Surrogate-model predictions

At the ML-estimated r2SCAN+rVV10 level, monoclinic BiO2(111)/fluorite-type HgF2(111) shows a work of separation W_sep of 1.34 J/m2. At the ML-estimated r2SCAN+rVV10 level, fcc Rh(111)/cubic YP(100) shows a work of separation W_sep of 2.94 J/m2. At the ML-estimated r2SCAN+rVV10 level, hexagonal CrSb(10-10)/tetragonal MnIr(110) shows a work of separation W_sep of 2.9 J/m2. According to ML-estimated r2SCAN+rVV10, Pm-3m TmTl(110) on F-43m Li2AgSb(110) (remark: this method failed a lab check: work of separation) has a work of separation W_sep of 1.41 J/m2.